Formula  Method  Remark  Equilibrium contact angle [deg]
NiAl(110) in contact with SnO2(101)  ML-r2SCAN+rVV10  this method failed a lab check  82
Au(111) in contact with ZrC(110)  ML-r2SCAN+rVV10  this method failed a lab check  1